Crystal	Symmetry	Functional	Result
MgHgTe<sub>2</sub>	I-42d, No. 122	ML-r²SCAN+rVV10 and r²SCAN	wavenumber ν̃ of the most intense IR line 252 cm⁻¹
AlCrAsO<sub>6</sub>	P-31c, No. 163	ML-r²SCAN+U	imaginary part of the dielectric constant at a wavelength of 633 nm 0.8